Estimates, from a fitted model

Columns: ML-estimated shear modulus G [gigapascals]; ML-estimated heat of formation [eV/atom]
Al0.8Fe0.1896Co6.1304W0.88: 104 -0.11
Os2Si5Ta4: 123 -0.56
La0.4Dy1.6O3 (space group I213): 62 -3.86
Fe2.88V0.12Ge: 62 -0.11
Fe2BaAl2O7: 40.3 -2.69
LaAl0.2Ni4.8: 60 -0.28
Cu2O4Si: 54 -1.79
As2O6Sr: 61 -2.05
I6K2O18Ru: 16.2 -0.69
Hg3Sr5: 9.6 -0.42
FeGaSi2: 81 -0.24
BrCuEu2Na3O8: 31.0 -1.96
NZn: 67 0.10
Ti0.93Hf0.07N: 189 -1.80
Ti3Al0.99Cu0.11C1.8: 123 -0.82
MnSnTb: 41.5 -0.55
WTiV: 66 -0.07
Re0.92Ru0.08 (space group P63/mmc): 184 -0.07
Zr3Os10Cl2O9: 75 -1.17
SiN0.1C0.917B0.015: 161 -0.38
Ti2Al0.06Ga0.94C: 111 -0.80
Na6Fe2C4SeO16 (space group Fd-3): 26.9 -1.76
ordered Ta0.5Nb1.5Co: 70 -0.16
Fe0.97Ni0.03: 76 0.01